Q: What does ML-r2SCAN+rVV10 give for amorphous scandium strontium oxide (Sc₀.₅₂Sr₀.₄₈O₁.₂₆) (remark: a learned potential made the glass)?
A: The formation energy is -3.4 eV/atom.

Task: estimate the ML-r2SCAN+rVV10 result for amorphous calcium aluminum titanium oxide (Ca₀.₄₈Al₀.₃₁Ti₀.₂₁O₁.₃₆₅) (remark: a learned potential made the glass).
Answer: formation energy -3.3 eV/atom

Q: What does ML-r2SCAN+rVV10 give for amorphous germanium aluminum gallium oxide (Ge₀.₅₃Al₀.₂₉Ga₀.₁₈O₁.₇₆₅) (remark: a learned potential made the glass)?
A: The formation energy is -2.1 eV/atom.

Q: What does ML-r2SCAN+rVV10 give for amorphous Hf₂₁.₂Si₁₃O₆₀.₅N₅.₃ (remark: a learned potential made the glass)?
A: The formation energy is -3.2 eV/atom.

Q: What does ML-r2SCAN+rVV10 give for amorphous Si52Ti44Ta4 oxide (remark: a learned potential made the glass)?
A: The formation energy is -3.1 eV/atom.

Task: estimate the ML-r2SCAN+rVV10 result for amorphous SiN₀.₆₉₅ (2.604 g/cc) (remark: a learned potential made the glass).
Answer: formation energy -0.6 eV/atom

Q: What does ML-r2SCAN meta-GGA give for amorphous Ni92W8 (remark: a learned potential made the glass)?
A: The formation energy is 0.1 eV/atom.

Q: What does ML-r2SCAN+rVV10 give for amorphous Ge-N (4 at.% N, balance Ge, 2.257 g/cc) (remark: a learned potential made the glass)?
A: The formation energy is 0.3 eV/atom.

Q: What does ML-r2SCAN meta-GGA give for Fe-B-P glass (20 at.% B and 9 at.% P, balance Fe) (remark: a learned potential made the glass)?
A: The formation energy is -0.1 eV/atom.

Task: estimate the ML-r2SCAN+rVV10 result for amorphous tellurium zinc oxide (Te₀.₇Zn₀.₃O₁.₇) (remark: a learned potential made the glass).
Answer: formation energy -1.2 eV/atom

Q: What does ML-r2SCAN+rVV10 give for amorphous Ta-B-Ba-O (cation ratio Ta:B:Ba = 87:7:6) (remark: a learned potential made the glass)?
A: The formation energy is -3.0 eV/atom.

Task: estimate the ML-r2SCAN+rVV10 result for amorphous Ge54Sr46 oxide (remark: a learned potential made the glass).
Answer: formation energy -2.4 eV/atom